{"compound": "magnesium in cobalt at 800 K", "method": "ML-r2SCAN", "grain boundary segregation free energy [eV]": -0.5}
{"compound": "hydrogen in ruthenium at 900 K", "method": "ML-r2SCAN", "grain boundary segregation free energy [eV]": -0.5}
{"compound": "iodine in silver at 400 K", "method": "ML-r2SCAN", "grain boundary segregation free energy [eV]": -0.7}
{"compound": "sulfur in nickel at 700 K", "method": "ML-r2SCAN", "grain boundary segregation free energy [eV]": -1.2}
{"compound": "Cd in Co at 500 K", "method": "ML-r2SCAN", "grain boundary segregation free energy [eV]": -0.7}
{"compound": "gallium in copper at 900 K", "method": "ML-r2SCAN", "grain boundary segregation free energy [eV]": -0.2}
{"compound": "tin in cobalt at 800 K", "method": "ML-r2SCAN", "grain boundary segregation free energy [eV]": -0.6}
{"compound": "zirconium in molybdenum at 550 K", "method": "ML-r2SCAN", "grain boundary segregation free energy [eV]": -0.6}
{"compound": "Tl in Cu at 450 K", "method": "ML-r2SCAN", "grain boundary segregation free energy [eV]": -0.8}
{"compound": "boron in nickel at 850 K", "method": "ML-r2SCAN", "grain boundary segregation free energy [eV]": -1.6}
{"compound": "carbon in tungsten at 600 K", "method": "ML-r2SCAN", "grain boundary segregation free energy [eV]": -2.8}
{"compound": "chromium in tantalum at 850 K", "method": "ML-r2SCAN", "grain boundary segregation free energy [eV]": -0.6}
{"compound": "hydrogen in silver at 600 K", "method": "ML-r2SCAN", "grain boundary segregation free energy [eV]": 0.0}
{"compound": "nickel in ruthenium at 900 K", "method": "ML-r2SCAN", "grain boundary segregation free energy [eV]": -0.4}
{"compound": "antimony in molybdenum at 500 K", "method": "ML-r2SCAN", "grain boundary segregation free energy [eV]": -1.2}
{"compound": "potassium in ruthenium at 900 K", "method": "ML-r2SCAN", "grain boundary segregation free energy [eV]": -1.7}